Estimates, from a fitted model

For each compound: ML-estimated formation enthalpy per atom [eV/atom]; ML-estimated incompressibility [GPa]; ML-estimated elastic modulus [gigapascals]; ML-estimated linear thermal expansion coefficient [10⁻⁶/K]; ML-estimated total thermal conductivity [W/(m K)]
TaN0.0996C0.8964 = -0.76 343 500 6.8 36.0
Rb5NCl2 = -1.1 14.6 16.1 33.9 0.76
Co2LiSi = -0.38 176 289 11.5 91
Mg2Ir = -0.36 92 125 13.5 54
EuCoO3 = -2.4 177 218 9.8 5.9
barium hexafluoridoplatinate(IV) [No. 148] = -2.6 40.5 47.9 20.7 1.20
Cs3GaO3 = -1.8 34.6 33.8 22.7 0.85
Dy4Sn3O12 = -3.0 188 228 8.4 2.72
LaB2 = -0.55 127 237 7.1 30.1
iron triiodide = -0.30 12.8 20.1 28.2 1.11
Cr3Sn = 0.03 118 172 13.5 6.4
RhCd2 = -0.20 92 95 13.0 47.4
KNi2 = 0.13 65 66 21.4 22.8
K7HoBe2F14 = -3.4 35.2 40.5 27.9 1.21
Ca0.98Be0.02H2 = -0.61 49.0 80 16.0 6.4
HfAl15IrRh3 = -0.62 130 195 11.7 10.5
Ca0.83La0.17O [Fm-3m] = -3.3 115 180 12.7 12.5
Fe7Co2 [P-31m] = -0.04 165 210 10.0 76
GdCo3 = -0.20 115 115 11.8 12.2
Rb2ReBr6 [No. 225] = -1.2 14.7 17.9 34.8 0.65
SmBP2 = -0.9 108 146 8.3 6.9
TaGa9Pd6Rh3 = -0.64 169 164 12.6 13.5
SrSnBr4 = -1.6 21.3 24.1 27.8 0.418
Gd0.96Fe0.04H1.5 = -0.65 64 89 15.1 2.82